* orthorhombic BiY2TaO7 (Cmcm, orthorhombic): ML-DFT (r2SCAN) (remark: without LO-TO splitting) highest optical phonon frequency at Γ 812 cm^-1
* Re(0001)/YAlO3(010): ML-r²SCAN+rVV10 with HSE06 band edges n-type Schottky barrier height 3.9 eV
* orthorhombic YFeN2 (Cmcm, orthorhombic): ML-hybrid DFT (HSE06) (remark: without LO-TO splitting) highest optical phonon frequency at Γ 747 cm^-1
* face-centered cubic palladium, dilute Si impurity: ML-DFT (r2SCAN) solution enthalpy referenced to the pure solute element -1.8 eV
* tetragonal AgIn3P2Se2 (P-4m2, tetragonal), nitrogen-for-selenium substitution, defect formation energy minimized over growth conditions: ML-r²SCAN+rVV10 with HSE06 band edges (remark: further charges may be stable) defect formation energy E^f for a mid-gap Fermi level 3.2 eV
* W0.51Al0.19Hf0.2Y0.1O1.06N0.87 glass: ML-r²SCAN+rVV10 (remark: a learned potential made the glass) formation energy per atom -2.0 eV per atom
* monoclinic NdYSc2O6 (Pm, monoclinic), scandium self-interstitial: ML-r²SCAN with HSE06 band edges (remark: further charges may be stable; 4f levels left out) (+/0) charge transition level above the VBM 5.1 eV
* Zn5OS4 (Cmc21), (010) surface: ML-DFT (LDA) specific surface energy 0.6 J/m^2